A fitted model's guesses for possibly hypothetical materials

When Al_Sn in RbSn2(PO4)3 (R-3, no. 148) is calculated with ML-r2SCAN with HSE06 band edges (remark: further charges may be stable), the (0/1-) charge transition level above the VBM is 1.88 eV.
We ran ML-DD-RSH-CAM on O vacancy in Al3FeH14C16O6 (P21/c) (remark: further charges may be stable) and found that its (0/1-) charge transition level above the VBM is 4.51 eV.
We ran ML-DFT-HSE06 on Al_Si in Cu2HgSiTe4 (I-42m, no. 121) (remark: further charges may be stable) and found that its (0/1-) charge transition level above the VBM is 0.03 eV.
When V_Gd in Gd3MgAlS7 (P63, no. 173) is calculated with ML-r2SCAN+rVV10 with HSE06 band edges (remark: further charges may be stable), the (0/1-) charge transition level above the VBM is 0.88 eV.
We ran ML-DD-RSH-CAM on O vacancy in KOs(PO4)2 (P2/c) (remark: further charges may be stable) and found that its (0/1-) charge transition level above the VBM is 3.78 eV.
When Mg_Y in YInWO6 (P2/c, no. 13) is calculated with ML-r2SCAN with HSE06 band edges (remark: further charges may be stable), the (0/1-) charge transition level above the VBM is 1.13 eV.
We ran ML-r2SCAN with HSE06 band edges on Li_Zn in dizinc titanate (P4322, no. 95) (remark: further charges may be stable) and found that its (0/1-) charge transition level above the VBM is 0.66 eV.
We ran ML-r2SCAN with HSE06 band edges on Re_Mg in Ba3MgRe2N6 (P-3m1, no. 164) (remark: further charges may be stable) and found that its (0/1-) charge transition level above the VBM is 2.20 eV.
When N_O in palladium(II) selenate (C2/c, no. 15) is calculated with ML-DD-RSH-CAM (remark: further charges may be stable), the (0/1-) charge transition level above the VBM is 3.53 eV.
We ran ML-r2SCAN with HSE06 band edges on Ga_Al in aluminium nitride (Fm-3m, no. 225) (remark: further charges may be stable) and found that its (0/1-) charge transition level above the VBM is 4.87 eV.
When V_Sc in Cs3ScBi2 (Ibam, no. 72) is calculated with ML-r2SCAN with HSE06 band edges (remark: further charges may be stable), the (0/1-) charge transition level above the VBM is 0.37 eV.
We ran ML-r2SCAN+rVV10 with HSE06 band edges on V_Rh in CdRh2Se4 (Fd-3m, no. 227) (remark: further charges may be stable) and found that its (0/1-) charge transition level above the VBM is 0.66 eV.
We ran ML-DD-RSH-CAM on v_S in Ti15VS32 (Iba2, no. 45) (remark: further charges may be stable) and found that its (0/1-) charge transition level above the VBM is 1.12 eV.
When V_Br in K2RbH3Pd3Br18 (I-42m, no. 121) is calculated with ML-DFT-HSE06 (remark: further charges may be stable), the (0/1-) charge transition level above the VBM is 1.56 eV.
When Mg_Y in YCuOSe (P4/nmm, no. 129) is calculated with ML-r2SCAN with HSE06 band edges (remark: further charges may be stable), the (0/1-) charge transition level above the VBM is 0.02 eV.
When N on Se's site in Si2SeS3 (Cm) is calculated with ML-DFT-HSE06 (remark: further charges may be stable), the (0/1-) charge transition level above the VBM is 1.12 eV.
We ran ML-r2SCAN with HSE06 band edges on V_P in AgBiP2S6 (Fdd2, no. 43) (remark: further charges may be stable) and found that its (0/1-) charge transition level above the VBM is 1.29 eV.
We ran ML-r2SCAN with HSE06 band edges on V_S in AgZn3AlTeS4 (P1, no. 1) (remark: further charges may be stable) and found that its (0/1-) charge transition level above the VBM is 2.26 eV.
We ran ML-DFT-HSE06 on Se_O in BeSiTeO2 (P21/m, no. 11) (remark: further charges may be stable) and found that its (0/1-) charge transition level above the VBM is 2.78 eV.
We ran ML-DFT-HSE06 on O on F's site in MgGaF5 (C2221) (remark: further charges may be stable) and found that its (0/1-) charge transition level above the VBM is 4.34 eV.
We ran ML-DFT-HSE06 on C_Si in BaSi2O2N2 (Pbcn, no. 60) (remark: further charges may be stable) and found that its (0/1-) charge transition level above the VBM is 4.01 eV.
When Mg_B in MgScO(BO3) (Pmc21, no. 26) is calculated with ML-DFT-HSE06 (remark: further charges may be stable), the (0/1-) charge transition level above the VBM is 1.03 eV.
When Li_Zn in dizinc pyrophosphate (C2/m, no. 12) is calculated with ML-r2SCAN with HSE06 band edges (remark: further charges may be stable), the (0/1-) charge transition level above the VBM is 1.34 eV.
When Li on Zn's site in Zn3GaAlSe6 (R3) is calculated with ML-r2SCAN with HSE06 band edges (remark: further charges may be stable), the (0/1-) charge transition level above the VBM is 0.70 eV.